Estimated by a model fitted to DFT

Q: What does ML-HSE06 give for the P_Ge-Sr_Ge pair in rutile GeO2 (remark: shallow levels aren't counted)?
A: The +2/+1 level below the conduction band minimum is 3.57 eV.

Task: estimate the ML-predicted HSE06 result for a single S atom replacing O immediately neighbouring Ge at a site normally held by Al in α-Al2O3 (remark: shallow levels aren't counted).
Answer: transition level below conduction band (+3/+1) 7.07 eV